Machine-learning estimates, not calculations

| crystal | space group | system | functional | remark | result |
|---|---|---|---|---|---|
| 4H-SiC | - | Sc on the C site paired with a K_i interstitial | ML-HSE06 | shallow levels aren't counted | transition level above valence band (+1/0) 1.26 eV |
| ZrO2 | P21/c | As migration by the vacancy mechanism, monoclinic, on O's site, paired with a vacancy of O, charge -1 | ML-r2SCAN | - | diffusion barrier 2.9 eV |
| cubic indium(III) oxide | - | defect pair of a vanadium interstitial and a silicon substitutional on indium | estimated HSE06 | - | binding energy (positive if they attract) (between neutral defects) 0.58 eV |
| wurtzite AlN | - | Fe atom occupying an Al site paired with Ga substituting for Al | estimated HSE06 | - | complex binding energy for total charge 0 -0.02 eV |
| monoclinic HfO2 | - | C substituting for Hf adjacent to the Nb_Hf substitutional defect | surrogate HSE06 | - | binding energy of the pair in charge state -1 0.73 eV |
| InGaZnO4 | P2/m | Li_i interstitial beside interstitial H, an ordered alloy | ML-HSE06 | - | pair binding energy at total charge +2 -0.17 eV |
| θ-Al2O3 | - | Fe_Al-V_O pair | ML-HSE06 | shallow levels aren't counted | ε(+2/+1) − E_V 2.09 eV |
| hexagonal La2O3 | - | N_O-Ta_La complex | ML-predicted HSE06 | - | reaction energy gain for N_O(-1) + Ta_La(-2) → N_O–Ta_La(-3) 0.25 eV |
| anatase TiO2 | - | nearest-neighbour configuration of the O vacancy and one Fe atom in place of a host Ti atom | ML-predicted HSE06 | - | complex binding energy for total charge +1 0.33 eV |
| silicon | - | nearest-neighbor pair of interstitial silicon and silver replacing a silicon atom | ML-HSE06 | shallow levels aren't counted | transition level for +1/0 relative to the VBM 0.67 eV |
| β-Ga2O3 | C2/m | Y atom occupying a Ga site beside C substituting for O | ML-estimated HSE06 | shallow levels aren't counted | transition level above valence band (-1/-2) 3.91 eV |
| beta-Si3N4 | P63/m | complex of the N vacancy and a vacancy on the N site | surrogate HSE06 | - | reaction energy gain for v_N(+1) + v_N(+3) → v_N–v_N(+4) -0.97 eV |
| zinc-blende SiGe | - | Sn on Si's site next to interstitial Ni, an ordered alloy | ML-predicted HSE06 | - | binding energy associated with Sn_Si(0) + Ni_i(+1) → Sn_Si–Ni_i(+1) 0.03 eV |
| hafnon, HfSiO4 | - | mobile interstitial Ta carrying total charge +4 | ML-r2SCAN | - | migration energy 0.92 eV |
| bulk hexagonal BN | - | nearest-neighbour pair of one Ni atom in an interstitial position and the Li-on-B substitution | estimated HSE06 | - | binding energy associated with Li_B(-2) + Ni_i(+1) → Li_B–Ni_i(-1) 3.85 eV |
| rutile GeO2 | - | F_O-Cl_i pair | ML-estimated HSE06 | - | defect-pair binding energy for F_O(+1) + Cl_i(+1) → F_O–Cl_i(+2) -0.06 eV |
| MgO | - | +3 state of the Cl_O–V_O complex, rock-salt | ML-r2SCAN | - | migration enthalpy 2.3 eV |
| bixbyite Y2O3 | - | -1 state of As_O + V_O complex | ML-estimated HSE06 | - | migration barrier 3.12 eV |
| AlAs | - | Au in interstitial configuration in charge state +1, zinc-blende | estimated r2SCAN | - | energy barrier for diffusion (excluding formation) 0.43 eV |
| bromellite (BeO) | - | Sb in place of one Be atom next to an extra, interstitial H atom | ML-HSE06 | - | binding energy (positive if they attract) (Fermi level at the valence band's top) -2.25 eV |
| LaAlO3 | R-3c | N in interstitial configuration in charge state -3, rhombohedral | ML-estimated r2SCAN | - | rate-limiting migration barrier 1.71 eV |
| wurtzite GaN | - | nearest-neighbor pair of an extra, interstitial O atom and substitutional Si on the N sublattice | ML-HSE06 | shallow levels aren't counted | transition level above valence band (+4/+3) 0.4 eV |
| 2H-WSe2 | P63/mmc | single F atom replacing Se next to an extra Na atom between lattice sites | ML-estimated HSE06 | shallow levels aren't counted | position of the +1/0 level above the VBM 0.81 eV |
| wurtzite ZnO | - | interstitial H next to interstitial Na | ML-predicted HSE06 | shallow levels aren't counted | +2/0 level, VBM-referenced 2.52 eV |
| Hf0.5Zr0.5O2 in hafnia's polar orthorhombic form, with Hf and Zr in alternate (001) planes | - | Re on Hf's site next to Y on Hf's site | ML-estimated HSE06 | shallow levels aren't counted | ε(-3/-4) referenced to the valence band edge 5.22 eV |
| 2H-WS2 | P63/mmc | S vacancy directly beside the Al-on-W substitution | ML-estimated HSE06 | shallow levels aren't counted | transition level above valence band (-1/-2) 0.5 eV |
| cubic diamond (C) | - | interstitial O atom with a single Be interstitial as its nearest neighbour | ML-estimated HSE06 | - | binding energy (attraction positive) for Be_i(+1) + O_i(0) → Be_i–O_i(+1) 1.48 eV |
| ZnTe | F-43m | one Ca atom in place of a host Zn atom adjacent to the V_Zn defect | ML-estimated HSE06 | - | pair binding energy at total charge -2 0.2 eV |